ML-r²SCAN gives RhZr4C2 (Cmcm, no. 63) a predicted bandgap energy of 0.00 eV.

ML-r2SCAN+rVV10 gives a C2/m Sr2Ru3O10(100)/F-43m SiC(110) stack (remark: this method failed a lab check) a work of separation of 2.31 J/m2.